Q: What does ML-r2SCAN shifted to the HSE06 gap give for Na3Tl(PO4)2 in C2/m?
A: The refractive index at a wavelength of 589 nm is 1.72.

Q: What does ML-r2SCAN, against HSE06's band edges give for interstitial H in B3AsN2 in Cmc2_1?
A: The deepest defect level measured from the nearest band edge is 1.15 eV.

Q: What does ML-r2SCAN meta-GGA give for CaNi2Zn3 in Cmcm?
A: The interband part of Im ε(ω) at a photon energy of 1.5 eV is 19.2.

Q: What does ML-r2SCAN meta-GGA give for a (110) slab of Ge3Ga in Pm-3m?
A: The direction-averaged surface stress (tensile positive) is 0.62 N/m.

Q: What does ML-HSE06 hybrid DFT give for CsCeH5 in C2/c?
A: The estimated smallest direct gap including spin–orbit coupling (SOC) is 2.37 eV.

Task: estimate the ML-r2SCAN meta-GGA result for Th4FeC3 in Amm2.
Answer: width of the hyperbolic frequency range 0.000 eV

Task: estimate the ML-r2SCAN meta-GGA result for Y3Ir3Au in Cmcm.
Answer: interband part of Im ε(ω) at a photon energy of 2 eV 20.6

Q: What does ML-r2SCAN+rVV10 shifted to the HSE06 gap give for C8F4O4Sn in C2?
A: The refractive index at a wavelength of 589 nm is 1.86.

Task: estimate the ML-r2SCAN meta-GGA result for the (110) surface of Cs2O2 in Immm.
Answer: energy of filled surface states above the top of the valence band 0.163 eV

Task: estimate the ML-r2SCAN meta-GGA result for MnFeHf4 in P4/mmm.
Answer: μ_0M_s 0.091 T

Task: estimate the ML-r2SCAN meta-GGA result for zinc azide in C2.
Answer: estimated Eg (direct) 4.03 eV

Task: estimate the ML-r2SCAN meta-GGA result for Ba2GaAu3Zn4 in P-4m2.
Answer: Poisson ratio 0.393